{"compound": "FeSbCl7", "space_group": "P1, #1", "method": "ML-r2SCAN+U+rVV10 shifted to the HSE06 gap", "Abbe coefficient": 11.1}
{"compound": "Cs2CrO3", "space_group": "C2/c, #15", "method": "ML-r2SCAN+U shifted to the HSE06 gap", "Abbe coefficient": 24.5}
{"compound": "AgScCl4", "space_group": "C2/c, #15", "method": "ML-r2SCAN shifted to the HSE06 gap + spin-orbit coupling", "Abbe coefficient": 23.4}
{"compound": "TlCdSbCl6", "space_group": "P312", "method": "ML-r2SCAN+rVV10 shifted to the HSE06 gap", "Abbe coefficient": 16.7}
{"compound": "Sm2Sc4S9", "space_group": "P-3c1, #165", "method": "ML-r2SCAN shifted to the HSE06 gap", "Abbe coefficient": 9.7}
{"compound": "Rb2LiNpCl6", "space_group": "Fm-3m, #225", "method": "ML-r2SCAN+rVV10 shifted to the HSE06 gap", "Abbe coefficient": 44.1}
{"compound": "C32H30W2O8", "space_group": "P1, #1", "method": "ML-r2SCAN+rVV10 shifted to the HSE06 gap", "Abbe coefficient": 12.3}
{"compound": "MnHC3SeO3", "space_group": "R-3, #148", "method": "ML-r2SCAN+rVV10 shifted to the HSE06 gap", "Abbe coefficient": 14.1}
{"compound": "SnSF2", "space_group": "Pca21, #29", "method": "ML-r2SCAN+rVV10 shifted to the HSE06 gap", "Abbe coefficient": 16.5}
{"compound": "ordered K0.2Cs0.8Br", "space_group": "Immm, #71", "method": "ML-r2SCAN+rVV10 shifted to the HSE06 gap", "Abbe coefficient": 38.7}
{"compound": "Li2Sr2ThS5", "space_group": "C2/m, #12", "method": "ML-r2SCAN+rVV10 shifted to the HSE06 gap", "Abbe coefficient": 16.4}
{"compound": "C9H11CdBrN6O", "space_group": "P-1", "method": "ML-r2SCAN+rVV10 shifted to the HSE06 gap", "Abbe coefficient": 25.8}
{"compound": "BaPuV2O8", "space_group": "C2/m", "method": "ML-r2SCAN shifted to the HSE06 gap", "Abbe coefficient": 28.6}
{"compound": "RbBiMo2O8", "space_group": "P21/c, #14", "method": "ML-r2SCAN shifted to the HSE06 gap", "Abbe coefficient": 20.5}
{"compound": "RbK2TlCl4", "space_group": "P2/m, #10", "method": "ML-r2SCAN+rVV10 shifted to the HSE06 gap", "Abbe coefficient": 32.1}
{"compound": "Ag3MgZrBr9", "space_group": "P63, #173", "method": "ML-r2SCAN with independent particles and HSE06's gap", "Abbe coefficient": 13.9}